Surrogate-model predictions

We ran ML-estimated HSE06 on Al on Mo's site next to a vacancy of Mo in 2H-MoS2 in P63/mmc and found that its binding energy E_b ((Al_Mo–V_Mo)⁻² from Al_Mo⁻¹ + V_Mo⁻¹, > 0 is attractive) is 0.88 eV.

We ran ML-estimated r²SCAN on vacancy-mediated Nb diffusion on the C sublattice in 4H-SiC (charge state +1) and found that its migration barrier is 5.33 eV.

We ran estimated r²SCAN on Laᵢ migration in hexagonal BN (charge state +3) and found that its migration barrier is 0.8 eV.

We ran ML-predicted HSE06 on the Ga-Fe pair (Ga_Ti–Fe_Ti) in rutile (TiO₂) (remark: shallow levels aren't counted) and found that its (+1/0) donor level above the valence band is 0.46 eV.

We ran ML-HSE06 on the Zn-K pair (Zn_La–K_La) in hexagonal La₂O₃ in P3̄m1, #164 and found that its binding energy E_b ((K_La–Zn_La)⁺¹ from K_La⁰ + Zn_La⁺¹, > 0 is attractive) is 1.09 eV.

We ran ML-predicted HSE06 on the C-B pair (C_Al–B_Al) in α-Al₂O₃ in R3̄c, #167 (remark: shallow levels aren't counted) and found that its (+2/+1) double donor level above the valence band is 0.9 eV.

We ran ML-HSE06 on the Mn-F pair (Mn_Hf–F_O) in ordered Hf₀.₅Zr₀.₅O₂ in Pc, #7 (compositionally ordered alloy) and found that its binding energy E_b (neutral defects, > 0 is attractive) is 3.69 eV.

When the Mn-N pair (Mnᵢ–N_O) in ferroelectric orthorhombic HfO₂ is calculated with ML-estimated HSE06 (remark: shallow levels aren't counted), the (-2/-3) triple acceptor level above the valence band is 5.78 eV.

We ran ML-HSE06 on the N-Ag pair (Nᵢ–Ag_Si) in Si and found that its binding energy E_b ((Ag_Si–Nᵢ)⁺¹ from Ag_Si⁰ + Nᵢ⁺¹, > 0 is attractive) is 1.16 eV.

When the Sn-Hf pair (Sn_Zn–Hf_Zn) in ZnO is calculated with ML-HSE06 (remark: shallow levels aren't counted), the (+4/+3) transition level above the valence band is 1.57 eV.

When the Co-Nb pair (Coᵢ–Nb_Zr) in m-ZrO₂ is calculated with ML-predicted HSE06 (remark: shallow levels aren't counted), the (+1/0) donor level above the valence band is 3.84 eV.

When the F-Ba pair (F_O–Ba_Si) in low quartz (SiO₂) is calculated with estimated HSE06 (remark: shallow levels aren't counted), the (-1/-3) transition level above the valence band is 7.31 eV.